Crystal, Space group, System, Functional, Remark, Result
Ag9F21MoW2, P2_12_12, -, ML-r²SCAN+U, -, mh* 8 m_0
Al0.875Ga0.125P0.6875Sb0.3125/Hg0.1875Zn0.8125Se on In0.6875Al0.3125P(110), -, -, ML-HSE06 with spin–orbit coupling, this method failed a lab check, electron barrier from Al0.875Ga0.125P0.6875Sb0.3125 into Hg0.1875Zn0.8125Se -0.5 eV
Ca3Ga2La3Mg6Se16, P4/mmm, -, ML-r²SCAN+rVV10, -, bulk modulus K 59 GPa
Fd-3m ZnRh2O4(110) on I-42d AgInTe2(110), -, -, ML-r²SCAN+rVV10 with HSE06 band edges, -, hole barrier from ZnRh2O4 into AgInTe2 -0.8 eV
Sc20.5Si16.8O59.6N3.1 glass, -, -, ML-DFT-HSE06, a learned potential made the glass, estimated Eg (with band tails) 4.9 eV
Na5O6Os, C2/m, "sodium diffusion via vacancies, ion charge: 2, path: the easiest", ML-r²SCAN on a learned potential's paths, -, migration barrier 0.5 eV
Fe(110) on top of LiF(001) (rock salt type), -, -, ML-r²SCAN+rVV10 with HSE06 band edges, -, electron Schottky barrier 5.7 eV
FrFe2Cl7, P21/m, at 300 K, ML-r²SCAN+U+rVV10, -, κL (isotopically pure) 0.5 W m⁻¹ K⁻¹
B8Hf3NTa2, P-6m2, -, ML-DFT-r2SCAN, -, electrical resistivity at 300 K 12 micro-ohm cm
Ni3Si2, Pnma, (100) facet, ML-RPBE, -, energy of adsorption of CH3 (GGA-RPBE) 0.5 eV
As4Cs12S13, I-43m, (211) facet, an ML model of the study of adsorption in HSE06 (starting from r²SCAN's structures), -, ΔE_O* (HSE06) 1.2 eV
RbNa2KF4, Cmcm, -, ML-DFT-r2SCAN, -, mh* 9 m_0